About these data: all values are estimated by a machine-learned model of the named method and are neither calculated nor measured. Some random noise has been added.

The entry for a complex of a palladium-for-silicon substitution and the palladium interstitial in hafnon (hafnium orthosilicate) records the surrogate HSE06 association energy (neutral defects, > 0 is attractive) as 6.35 eV.
Surrogate r2SCAN puts the dopant segregation energy for the Li_i defect in the interfacial region of Ru (hcp)/SiGe (001) (remark: an idealized interface) at about -0.55 eV.
Applied to C on the Ge sublattice at the plane of contact between Re and Ge (001) (remark: an idealized interface), surrogate r2SCAN gives the segregation energy (energy change on moving the dopant from inside the semiconductor to its most stable interface site) as -1.5 eV.
Using surrogate HSE06, we find that the trap binding energy (last interstitial only, all species neutral, positive if trapped) for interstitial Pt attached to the dopant-decorated vacancy Se4V in diamond-cubic germanium (Fd-3m) is 1.4 eV.
With exchange and correlation described by surrogate r2SCAN, the work of separation (relaxed, with the impurity staying on whichever surface gives the lower energy) for the Sn (100)/B-terminated ScB2 (0001) (aluminium diboride type) interface with 11.7 Zr atoms per square nanometre (remark: not checked against measurements) is about 2.7 J m⁻².
